However they are worded, all statements below give machine-learned estimates of the named method's results, not calculations or measurements. Some random noise has been added.

Using ML-estimated r2SCAN, we find that the segregation energy (negative when the best interface site is more stable than a site inside the semiconductor) for one Se atom in place of a host Ge atom at the interface between TaPd2 (relaxed from COD 1523675) and Ge(110) (remark: an idealized interface) is -1.71 eV.
ML-estimated r2SCAN puts the interfacial segregation energy (energy at the preferred interface site, taking the semiconductor interior as zero) for YSb (rock salt) on SiGe(110) with a substitutional Sb atom at the interface (remark: an idealized interface) at about -2.0 eV.
Using ML-estimated r2SCAN, we find that the segregation energy for substitutional Sb on the Si site at the boundary between SiGe(001) and a film of Pd (remark: an idealized interface) is about -0.9 eV.
The ML-estimated r2SCAN dopant segregation energy (positive if the dopant prefers the semiconductor interior to every interface site) for the amorphous Al0.6Si0.4O1.7/Si(001) heterointerface hosting the Hf interstitial (remark: an idealized interface; a learned potential made the glass) is about 0.0 eV.
Note on substitutional Sb on the Si site at the plane of contact between amorphous Dy0.6Hf0.4O1.7 and SiGe3(001) (remark: an idealized interface; a learned potential made the glass): bulk-to-interface segregation energy with ML-estimated r2SCAN is -1.16 eV.
For a system consisting of the V_O defect adjacent to Pd occupying one Al site in θ-Al2O3, the ML-estimated HSE06 binding energy (cost of moving the two defects far apart, all species neutral) is 2.39 eV.
When the B_Si substitutional defect at the interface that Si(111) forms with Rh (remark: an idealized interface) is treated with ML-estimated r2SCAN, the interfacial segregation energy is -0.7 eV.
Result for the first-neighbour pair formed by an extra Na atom between lattice sites and one Nb atom in an interstitial position in zinc-blende GaAs, ML-estimated HSE06 level, neutral-pair binding energy (positive when the pair is more stable than its separate neutral parts): 0.7 eV.
If you need the capture energy (drop in energy on adding one neutral interstitial to the neutral cluster) for Si (Fd-3m) containing the Co_i defect attached to the CV complex, ML-estimated HSE06 gives 4.4 eV.
With the ML-estimated r2SCAN functional, the interfacial work of separation for NiAl(110) on Sc2O3(110) (bixbyite structure) with 2.9e14 S atoms per square centimetre trapped beneath the film (remark: not checked against measurements) works out to 0.4 J/m2.
